Surrogate-model predictions for possibly hypothetical materials

Task: estimate the ML-DFT-r2SCAN result for Ru2CrSn in Cmcm.
Answer: plasma energy ħω_p 1.97 eV

Q: What does ML-r2SCAN+rVV10 give for a K3As(10-10)/WS2(0001) junction (remark: this method failed a lab check)?
A: The W_sep is 0.35 J/m².

Q: What does ML-DFT-r2SCAN give for amorphous silicon calcium aluminum germanium oxide (Ca/(Si+Ca+Al+Ge) = 0.15, Al/(Si+Ca+Al+Ge) = 0.15, Ge/(Si+Ca+Al+Ge) = 0.07) (remark: a learned potential made the glass)?
A: The zero-frequency dielectric constant is 5.78.

Task: estimate the ML-r2SCAN+U result for the (010) surface of Co7Sc(NbO4)8 in P1.
Answer: surface formation energy 1.14 J/m²